Machine-learning estimates, not calculations

Compound & Symmetry & Case & Theory & Result \\
\hline
baddeleyite-type HfO₂ & - & Se incorporated on the O sublattice complexed with the Hf vacancy (Se_{O}–V_{Hf}) & ML-predicted hybrid DFT (HSE06) & binding energy (positive if they attract) (Se_O(+2) + v_Hf(0) → Se_O–v_Hf(+2)) 7.02 eV \\
GaN (gallium nitride) & - & Ge incorporated on the Ga sublattice complexed with interstitial Be (Ge_{Ga}–Beᵢ) & ML-hybrid DFT (HSE06) & binding energy (positive if they attract) (between neutral defects) 0 eV \\
θ-Al₂O₃ & - & Ag incorporated on the Al sublattice complexed with interstitial Be (Ag_{Al}–Beᵢ) & estimated hybrid DFT (HSE06) & binding energy (positive if they attract) (Ag_Al(-1) + Be_i(+2) → Ag_Al–Be_i(+1)) 1.83 eV \\
monoclinic Ga₂O₃ & - & Mn incorporated on the Ga sublattice complexed with interstitial Na (Mn_{Ga}–Naᵢ) & ML-estimated hybrid DFT (HSE06) & binding energy (positive if they attract) (Mn_Ga(-1) + Na_i(+1) → Mn_Ga–Na_i(0)) 0.55 eV \\
HfZrO4 & Pc & P on O's site next to Sc on Zr's site, an ordered alloy & surrogate hybrid DFT (HSE06) & binding energy (positive if they attract) (P_O(+1) + Sc_Zr(-1) → P_O–Sc_Zr(0)) 0.47 eV \\
hexagonal BN & - & complex of interstitial copper and a copper-for-boron substitution & ML-predicted hybrid DFT (HSE06) & binding energy (positive if they attract) (Fermi level at mid-gap) 3.12 eV \\
α-quartz SiO₂ & P3₂21 & C incorporated on the O sublattice complexed with the Si vacancy (C_{O}–V_{Si}) & ML-estimated hybrid DFT (HSE06) & binding energy (positive if they attract) (C_O(+2) + v_Si(0) → C_O–v_Si(+2)) 10.2 eV \\
Si & - & substitutional Pt complexed with interstitial Cr (Pt_{Si}–Crᵢ) & estimated hybrid DFT (HSE06) & binding energy (positive if they attract) (Pt_Si(-1) + Cr_i(+1) → Pt_Si–Cr_i(0)) 1.33 eV \\
3C-SiC & F-43m & Be on Si's site next to interstitial H & surrogate hybrid DFT (HSE06) & binding energy (positive if they attract) (Fermi level at the valence band's top) 1.64 eV \\